crystal & space group & functional & result \\
\hline
Sc$_3$Ir & No. 130 & ML-r2SCAN meta-GGA & mean linear thermal expansion at 300 K 10.3 ppm/K \\
Ti2SiC & P-1 & ML-r2SCAN, quasi-harmonic to first order & mean linear thermal expansion at 300 K by r2SCAN 7.0 10⁻⁶/K \\
Mg2Ta2O7 & C2/m & ML-r2SCAN meta-GGA & mean linear thermal expansion at 300 K 3.6 ppm/K \\
Ca2MgTeO6 & P21/c & ML-r2SCAN, quasi-harmonic to first order & mean linear thermal expansion at 300 K by r2SCAN 9.5 10⁻⁶/K \\
Sn(TeO$_3$)$_2$ & No. 205 & ML-r2SCAN meta-GGA & mean linear thermal expansion at 300 K 7.7 ppm/K \\
Sr2Zr7O16 & R-3 & ML-r2SCAN meta-GGA & mean linear thermal expansion at 300 K 7.4 ppm/K \\
NiO2 & C2/m & ML-r2SCAN, quasi-harmonic to first order & mean linear thermal expansion at 300 K by r2SCAN 6.0 10⁻⁶/K \\
In$_3$GaP$_4$ & No. 215 & ML-r2SCAN meta-GGA & mean linear thermal expansion at 300 K 5.2 ppm/K \\